ML estimates for possibly hypothetical materials

Calculations on ordered YW0.5Mo0.5 in Immm with ML-revTPSS yield an estimated energy band gap of 0.0 eV.